Estimates, from a fitted model

# ML-estimated Debye temperature θ_D [K]; ML-estimated Young modulus [GPa]; ML-estimated temperature of fusion [K]
CoH2 (P42/mnm), 615, 170, 878
Rb3Ti2Cu3Sm3Te13, 163, 37.5, 1192
P2 Ta1 Ti2, 484, 270, 2355
La4 Mo1, 155, 44.8, 1080
CuPSeO, 266, 59, 834
Al5Cu, 458, 115, 860
Ag1 Co3 O12 Ru4, 461, 183, 1414
Pb1.55Bi0.45Pd, 156, 60, 780
B1 Pd3 S2, 229, 75, 1110
B2 Ru1 Tm1, 483, 303, 2319
Lu0.89Sc0.11MnSi, 345, 163, 1745
SrAs3S5, 233, 37.9, 887
As2 Be1 Fe2, 335, 115, 1323
MnGaCu2, 300, 114, 1181
Ho2 Mg1 N3, 463, 246, 2238
ZrGaP (P-62m), 390, 169, 1613
Si1 Sn3 Sr1, 203, 52, 875
Ba2 O1 Ti4, 227, 60, 1321
Sm1 V2 (F-43m), 189, 51, 1384
Sr2CuTe0.08W0.92O6 (I4/m), 361, 149, 1948
B4 Ir1 Yb1, 478, 316, 2229
PtSb0.85Sn1.15 (Pnnm), 239, 131, 1237
Lu0.6Tm0.4V6Sn6, 388, 183, 1603
Ce21 Mo8 N12 Sb7, 250, 118, 1791